Machine-learning estimates, not calculations

hexagonal La2O3, K on the La sublattice next to the Cr_i defect; ML-estimated HSE06; binding energy in the neutral charge state 5.43 eV
monoclinic HfO2 (space group P21/c), substitutional Lu on the Hf site directly beside the Hf monovacancy; ML-predicted HSE06; binding energy for all-neutral constituents 0.87 eV
wurtzite GaN (space group P63mc), As_N-Re_Ga pair; surrogate HSE06; equilibrium binding energy at the conduction band's bottom 0.63 eV
cubic Y2O3 (space group Ia-3), Li atom occupying an Y site beside Ge substituting for Y; ML-predicted HSE06; complex binding energy, Ge_Y(+1) + Li_Y(-1) → Ge_Y–Li_Y(0) 0.91 eV
wurtzite ZnO, Ca_Zn-Fe_Zn complex; ML-predicted HSE06; neutral complex dissociation energy 0.08 eV
wurtzite BeO, copper atom at an interstitial site beside substitutional fluorine on the oxygen sublattice; ML-estimated HSE06; binding energy (positive if they attract) (F_O(-1) + Cu_i(-2) → F_O–Cu_i(-3)) 1.93 eV
zinc-blende GaSb, single Sb vacancy paired with Sc on the Ga sublattice at nearest-neighbour distance; ML-estimated HSE06; pair binding energy (Sc_Ga(0) + v_Sb(+1) → Sc_Ga–v_Sb(+1)) 0.49 eV
monoclinic ZrO2, C_Zr-N_O complex; ML-HSE06; binding energy associated with C_Zr(0) + N_O(-1) → C_Zr–N_O(-1) 0.97 eV
quartz-type GeO2, Be replacing a Ge atom paired with Hf on the Ge site; ML-estimated HSE06; association energy for Be_Ge(-1) + Hf_Ge(0) → Be_Ge–Hf_Ge(-1) 0.56 eV
zinc-blende GaAs (space group F-43m), Be on Ga's site next to F on As's site; surrogate HSE06; binding energy at E_F = the conduction band's bottom 0.41 eV
monoclinic Ga2O3, 1NN complex of the F_i defect with a single Ga interstitial; estimated HSE06; binding energy of the pair in charge state +3 0.38 eV
diamond-cubic Ge (space group Fd-3m), Sn on Ge's site next to interstitial Cu; surrogate HSE06; binding energy associated with Sn_Ge(0) + Cu_i(+1) → Sn_Ge–Cu_i(+1) 0 eV
2H-WS2, Hf at a site normally held by W paired with substitutional Hf on the W site at nearest-neighbour distance; ML-predicted HSE06; binding energy with the Fermi level at the conduction band's bottom -1.68 eV
c-Si, Si vacancy beside Ag replacing a Si atom; ML-estimated HSE06; stabilization energy of the pair in Ag_Si(-1) + v_Si(-1) → Ag_Si–v_Si(-2) 3.02 eV
bixbyite In2O3, Na on In's site next to Y on In's site; ML-estimated HSE06; binding energy at E_F = mid-gap 0.04 eV
aluminum nitride, pair made of W on the Al site and a vanadium interstitial defect; ML-DFT-HSE06; binding energy (positive if they attract) (W_Al(0) + vanadium_i(+1) → W_Al–vanadium_i(+1)) 1.43 eV
C (space group Fd-3m), N at a C site next to Sc on the C site; ML-estimated HSE06; pair binding energy for a Fermi level at mid-gap 3.51 eV
zinc-blende SiGe, interstitial Co atom next to an extra F atom between lattice sites, an ordered alloy; estimated HSE06; reaction energy gain for Co_i(+1) + F_i(-1) → Co_i–F_i(0) 0.62 eV
cuprite Cu2O, Be in place of one Cu atom paired with Cl on the O site; ML-HSE06; binding energy (positive if they attract) (between neutral defects) 1.64 eV
2H-WSe2, Re on W's site next to Re on W's site; surrogate HSE06; association energy for Re_W(0) + Re_W(0) → Re_W–Re_W(0) 0.47 eV
cubic BN, Fe on B's site next to I on N's site; ML-estimated HSE06; energy lowering upon pairing, Fe_B(-1) + I_N(+2) → Fe_B–I_N(+1) 2.67 eV
zinc-blende ZnS (space group F-43m), N occupying one S site with a single N atom replacing S as its nearest neighbour; estimated HSE06; binding energy (positive if they attract) (Fermi level at the conduction band's bottom) -0.31 eV
HfZrO4 (space group Pc), Mg_Hf-H_i complex, an ordered alloy; surrogate HSE06; complex binding energy, Mg_Hf(-2) + H_i(-1) → Mg_Hf–H_i(-3) -0.03 eV
CuAu-I ordered InGaAs2 (space group P-4m2), aluminum in place of one indium atom paired with lutetium in place of one gallium atom, an ordered alloy; ML-predicted HSE06; binding energy of the complex formed via Al_In(0) + Lu_Ga(0) → Al_In–Lu_Ga(0) 0.05 eV